Estimates for ideal, clean interfaces

formula  method  remark  result
P42/mnm TiO2(110) on Pm-3m RbCaF3(110)  surrogate r2SCAN+rVV10  -  interface separation energy 1.47 J m-2
I41/amd TbPO4(100) on I41/amd YPO4(100)  surrogate r2SCAN+rVV10  -  interface separation energy 1.86 J m-2
MnIr(110)/CaF₂(110) stack  surrogate r2SCAN+rVV10  this method failed a lab check: work of separation  interface separation energy 0.99 J m-2
P-6m2 WC(10-10) on P42/nmc ZrO2(001)  surrogate r2SCAN+rVV10  this method failed a lab check: work of separation  interface separation energy 1.1 J m-2
Fe₄N(110)/ScGe(001) stack  surrogate r2SCAN+rVV10  -  interface separation energy 2.88 J m-2
Zr(0001) on Ta-ended TaB2(0001) (aluminium diboride structure)  surrogate r2SCAN+rVV10  this method has passed no lab check, and failed one on pairs that react  work of interfacial separation per unit area 4.78 J m-2
PtSi(101)/Y₅Ge₃(0001) stack  surrogate r2SCAN+rVV10  -  interface separation energy 3.09 J m-2
Cu₆Sn₅(110)/SiGe(110) stack  surrogate r2SCAN+rVV10  this method failed a lab check: work of separation  interface separation energy 1.83 J m-2
δ-NbN(100)/Cu₆Sn₅(110) stack  surrogate r2SCAN+rVV10  -  interface separation energy 1.42 J m-2
Be(101̄1)/V₃Sb(110) stack  surrogate r2SCAN+rVV10  -  interface separation energy 4.58 J m-2
Rh(111)/Sr(101̄1) stack  surrogate r2SCAN+rVV10  -  interface separation energy 2.69 J m-2
NbGa₃(112)/YIr₂(100) stack  surrogate r2SCAN+rVV10  -  interface separation energy 3.77 J m-2
PrMg₂(100)/HfPdSn(110) stack  surrogate r2SCAN+rVV10  this method failed a lab check: work of separation  interface separation energy 2.43 J m-2
AuSn₄(010)/Ag₂SiS₃(001) stack  surrogate r2SCAN+rVV10  this method failed a lab check: work of separation  interface separation energy 0.46 J m-2
LaRu₂(110)/CdF₂(110) stack  surrogate r2SCAN+rVV10  this method failed a lab check: work of separation  interface separation energy 2.5 J m-2
Gd₂BiO₂(001)/Cr(110) stack  surrogate r2SCAN+rVV10  -  interface separation energy 2.7 J m-2
Cu₂ZnGeS₄(110)/LiC(011) stack  surrogate r2SCAN+rVV10  -  interface separation energy 0.85 J m-2
TiSe(101̄0)/InSb(100) stack  surrogate r2SCAN+rVV10  this method failed a lab check: work of separation  interface separation energy 1.24 J m-2
P63/mmc Sr(0001) on Pnma IrGe(011)  surrogate r2SCAN+rVV10  -  interface separation energy 2.47 J m-2
Ti₃Al(0001)/ScB₂(0001) stack  surrogate r2SCAN+rVV10  -  interface separation energy 6.42 J m-2
Rh(001) deposited on ZrO₂(001) (tetragonal zirconia structure)  surrogate r2SCAN+rVV10  this method failed a lab check: a work of adhesion's change between two substrates  work of interfacial separation per unit area 1.77 J m-2
P4/mmm CoPt(100) on R3m InSe(0001)  surrogate r2SCAN+rVV10  this method failed a lab check: work of separation  interface separation energy 1.12 J m-2
Ni(111) on TaB(111) (CrB structure)  surrogate r2SCAN+rVV10  this method has passed no lab check, and failed one on pairs that react  work of interfacial separation per unit area 4.72 J m-2
Sr₂PdO₃(001)/RuSi(110) stack  surrogate r2SCAN+rVV10  -  interface separation energy 0.96 J m-2
NbGa₃(112)/SnWO₄(010) stack  surrogate r2SCAN+rVV10  this method failed a lab check: work of separation  interface separation energy 1.05 J m-2
LaSn₃(100)/trigonal SiO₂(011̄1) stack  surrogate r2SCAN+rVV10  this method failed a lab check: work of separation  interface separation energy 1.56 J m-2
TaSi₂(0001)/BaSiF₆(112̄0) stack  surrogate r2SCAN+rVV10  this method failed a lab check: work of separation  interface separation energy 0.64 J m-2
ScPd₃(110)/orthorhombic BaTiO₃(100) stack  surrogate r2SCAN+rVV10  this method failed a lab check: work of separation  interface separation energy 2.09 J m-2
Im-3m K(100) on Fm-3m NaCl(100)  surrogate r2SCAN+rVV10  this method failed a lab check: work of separation  interface separation energy 0.16 J m-2
P42/mnm MoO2(101) on P-3m1 ZrS2(0001)  surrogate r2SCAN+rVV10  this method failed a lab check: work of separation  interface separation energy 0.61 J m-2
Im-3m W(111) on Fm-3m Li3Sb(111)  surrogate r2SCAN+rVV10  this method failed a lab check: work of separation  interface separation energy 2.24 J m-2
YPd₃(111)/NiS(112̄0) stack  surrogate r2SCAN+rVV10  -  interface separation energy 2.18 J m-2